Surrogate-model predictions

ZnTe (F-43m), Hf on Zn's site next to interstitial Na by ML-HSE06 -> defect-pair binding energy for Hf_Zn(0) + Na_i(+1) → Hf_Zn–Na_i(+1) 0.23 eV
tetragonal SrTiO3 (I4/mcm), Al on Ti's site next to Y on Sr's site by ML-estimated HSE06 -> Fermi-level-dependent binding energy at the conduction band's bottom -0.1 eV
baddeleyite-type HfO2, nearest-neighbour configuration of an extra F atom between lattice sites and Li at an interstitial site by ML-estimated HSE06 -> binding energy of the pair in charge state +1 0.45 eV
bixbyite In2O3, Zn_In substitutional defect directly beside Fe on the In sublattice by ML-HSE06 -> defect-pair binding energy for Fe_In(+1) + Zn_In(+1) → Fe_In–Zn_In(+2) 0.08 eV
HfZrO4 (Pc), C_i-H_i pair, an ordered alloy by ML-predicted HSE06 -> energy released by the reaction C_i(0) + H_i(+1) → C_i–H_i(+1) 0.64 eV
2H-WS2, Hf replacing a W atom next to Ti substituting for W by surrogate HSE06 -> binding energy (positive if they attract) (Hf_W(-1) + Ti_W(-1) → Hf_W–Ti_W(-2)) -0.1 eV
InGaZnO4 (P2/m), substitutional Sc on the Zn site and N occupying one O site on neighbouring sites, an ordered alloy by estimated HSE06 -> binding energy (positive if they attract) (between neutral defects) 1.42 eV
cubic BN, Ca_B-Sn_B complex by ML-HSE06 -> binding energy (positive if they attract) (Ca_B(-1) + Sn_B(+1) → Ca_B–Sn_B(0)) 0.64 eV
α-quartz SiO2, one Ba atom in place of a host Si atom adjacent to N occupying one O site by surrogate HSE06 -> E_B (neutral) 2.79 eV
alpha-Al2O3 (R-3c), Fe substituting for Al paired with Ga on the O sublattice at nearest-neighbour distance by ML-estimated HSE06 -> binding energy (positive if they attract) (Fe_Al(0) + Ga_O(-1) → Fe_Al–Ga_O(-1)) 1.66 eV
zinc-blende GaAs (F-43m), zirconium on the gallium site next to a carbon atom at an interstitial site by ML-estimated HSE06 -> equilibrium binding energy at the conduction band's bottom 0.89 eV
In0.5Ga0.5As, with In and Ga in alternate (001) planes (the real alloy is mostly random), substitutional Al on the Ga site in the first coordination shell of a single Li atom replacing In by surrogate HSE06 -> binding energy (positive if they attract) (Al_Ga(0) + Li_In(-2) → Al_Ga–Li_In(-2)) -0.07 eV
wurtzite AlN (P63mc), one Nb atom in place of a host Al atom adjacent to La substituting for Al by surrogate HSE06 -> E_B (neutral) 0.33 eV
bulk 2H-MoS2, Sn occupying one Mo site and one Be atom in place of a host Mo atom on neighbouring sites by ML-HSE06 -> binding energy (attraction positive) for Be_Mo(0) + Sn_Mo(0) → Be_Mo–Sn_Mo(0) 0.67 eV
β-Ga2O3, complex of an interstitial Ga atom and C at a site normally held by Ga at nearest-neighbour separation by ML-estimated HSE06 -> binding energy (positive if they attract) (C_Ga(+1) + Ga_i(+3) → C_Ga–Ga_i(+4)) 0.53 eV
sinoite (Si2N2O), Se occupying one O site next to P substituting for Si by surrogate HSE06 -> binding energy of the complex formed via P_Si(-3) + Se_O(0) → P_Si–Se_O(-3) 1.46 eV
monoclinic ZrO2, Ga on Zr's site next to interstitial Be by surrogate HSE06 -> binding energy of the neutral pair 4.07 eV
zinc-blende AlAs (F-43m), interstitial N atom in the first coordination shell of Si on the Al sublattice by ML-predicted HSE06 -> binding energy (positive if they attract) (Fermi level at the valence band's top) -0.13 eV
wurtzite GaN, F_N-La_Ga pair by ML-HSE06 -> binding energy with pair and constituents neutral 1.1 eV
rhombohedral LaAlO3 (R-3c), Si_La-Ti_Al complex by ML-HSE06 -> binding energy (positive if they attract) (between neutral defects) 0.57 eV
ZrSiO4 (I41/amd), Ca_Si-Cu_Si pair by estimated HSE06 -> binding energy with pair and constituents neutral 1.08 eV
4H-SiC, Zn on C's site next to interstitial C by surrogate HSE06 -> binding energy evaluated at the conduction band's bottom 0.15 eV
rutile SnO2, H at an interstitial site with Sr at a site normally held by Sn as its nearest neighbour by surrogate HSE06 -> binding energy when E_F lies at the valence band's top 0.29 eV
diamond-cubic Ge (Fd-3m), As at a site normally held by Ge with an interstitial Cr atom as its nearest neighbour by ML-estimated HSE06 -> binding energy (positive if they attract) (As_Ge(+1) + Cr_i(0) + e⁻ → As_Ge–Cr_i(0)) 0.26 eV